This document contains no calculations or measurements, only machine-learned estimates of what each named method would give. Some random noise has been added.

At the estimated r2SCAN level, the relaxed film-substrate work of separation for the In(101)/TiSi-ended Mn5Si3-type Ti5Si3(10-11) stack with 11.5 Mg atoms per square nanometre between the layers (remark: not checked against measurements) is 1.19 J/m².
The estimated r2SCAN result for the interfacial work of separation of the Ru(0001)/O-ended PdCoO2(0001) (delafossite structure) stack with Al at 6.3 atoms per nm² between the layers (remark: not checked against measurements) is 2.7 J/m².
Based on estimated r2SCAN, the relaxed work of separation (cost per unit area of detaching the film, with the impurity on the more favourable face) for a film of Au(111) on rock salt-type TiN(001) with a sheet density of 7.8e14 S atoms per cm² at the interface (remark: not checked against measurements) is estimated at 0.5 J/m².
Method: estimated r2SCAN; property: work of separation; structure: an overlayer of K(110) on TaN(110) (rock salt structure) with 10.6 B atoms per square nanometre at the buried interface (remark: not checked against measurements); value: about 1.1 J/m2.
For the interfacial work of separation (both surfaces relaxed, impurity retained by the one that binds it more strongly) of the Ni(111)/HfSiO4(100) (zircon structure) interface with 0.13 ML of Mn (remark: not checked against measurements), estimated r2SCAN yields about 0.81 J/m².
System: Au(001) on Ta2B(101) (CuAl2 structure) with 1.06 ML of Cr between them (remark: not checked against measurements); functional: estimated r2SCAN; film-substrate work of separation (including relaxation, with the impurity remaining on the surface where it is more stable): 3.4 J/m2.
